Surrogate-model predictions

Within ML-r2SCAN+rVV10, Pm-3m MgAu(111) on P21 Te2O5(100) (remark: this method failed a lab check: work of separation) is found to have a work of separation of 3.26 J/m².